melt-quenched amorphous TiO₂-La₂O₃-SiO₂ (molar ratio 73.7:17:9.4) | ML-r2SCAN+rVV10 (remark: a learned potential made the glass) | ρ: 4.66 g/cm3
apatite-type strontium chlorophosphate | ML-DFT-r2SCAN | modulus of rigidity (G): 40.1 GPa
Au₆Zn₈Sn(0001) surface (space group R-3, #148) | ML-DFT-r2SCAN | surface energy γ: 0.73 J/m^2
Cs₂LiH₂Br₆ (space group Pbcm, #57) | ML-DFT-HSE06 | estimated band gap: 1.51 eV